Within ML-DFT (r2SCAN), LaAu9Si3 in C2/m is found to have a plasmonic quality −ε1/ε2 at 633 nm of 0.31.
Sr<sub>2</sub>BiF<sub>2</sub> in I4/mmm was studied in ML-r²SCAN+rVV10, where its plasmonic quality −ε1/ε2 at 633 nm equals 3.52.